Machine-learning estimates, not calculations

According to ML-predicted HSE06, a complex of substitutional beryllium on the gallium sublattice and nitrogen on the gallium site in wurtzite GaN (space group P63mc) has a neutral binding energy of 2.19 eV.